Predictions of a model fitted to DFT for real and hypothetical materials.

Calculations on a (001)-oriented surface of NaSb(PO4)2 [C2/m] with ML-r²SCAN yield an ionisation energy of 6.5 eV.
Calculations on a (010)-oriented surface of PtSbP [Pca2_1] with ML-r²SCAN yield an ionisation energy of 5.3 eV.
Calculations on a (100)-oriented surface of Sm2Pd2O5 [P4_2/m] with ML-r²SCAN (remark: 4f levels left out) yield an ionisation energy of 4.7 eV.
With ML-r2SCAN+rVV10, we obtain for a (010)-oriented surface of Ca2Sn3HgS6 [Cc] an ionisation energy of 5.0 eV.